A machine-learned model estimated all of the following values to approximate the stated functional; they are not calculations or measurements. Some random noise has been added.

Density functional theory with surrogate r2SCAN+rVV10 puts the work of separation for a film of TiAl(101) on Pd-ended PdCoO2(0001) (delafossite structure) with 5.8 Zr atoms per square nanometre at the interface (remark: this method has passed no lab check, and failed one on pairs that react) at 3.0 J/m².
Property: binding energy (neutral pair relative to its separate neutral parts, positive if bound); system: a pair of adjacent defects in Si (Fd-3m) comprising Cl at a site normally held by Si and B at a site normally held by Si; surrogate HSE06 value: 1.49 eV.
The surrogate r2SCAN result for the segregation energy per dopant atom of an interstitial N atom in the interfacial region of Nb3Au2/Ge(111) (remark: an idealized interface) is -4.65 eV.
Using surrogate HSE06, we find that the pair binding energy (neutral charge states, negative if unbound) for As occupying one W site directly beside the Sc_i defect in bulk 2H-WS2 is 1.6 eV.
What does surrogate HSE06 give for the binding energy (energy released when two neutral defects form a neutral pair) of a defect pair in bulk 2H-WS2 with Sb on the W sublattice next to O substituting for S? 0.5 eV.
With exchange and correlation described by surrogate HSE06, the neutral-pair binding energy for the F_O substitutional defect as a nearest neighbour of substitutional Co on the Zn site in wurtzite ZnO is 0.80 eV.
Within surrogate r2SCAN+rVV10, the relaxed film-substrate work of separation for the TiN(001)-on-TaN-ended Ta2N(-12-11) (ε-Fe2N structure) interface carrying B at 4.9 atoms per nm² (remark: this method has passed no lab check, and failed one on pairs that react) comes to 2.5 J/m².
This section concerns the Pt(001)/Hf-ended SrHfO3(010) (orthorhombic perovskite structure) interface after the addition of 0.22 ML of Cr (remark: this method failed a lab check: a work of adhesion's change between two substrates), whose film-substrate work of separation (including relaxation, with the impurity remaining on the surface where it is more stable) in surrogate r2SCAN+rVV10 is 2.6 J/m2.
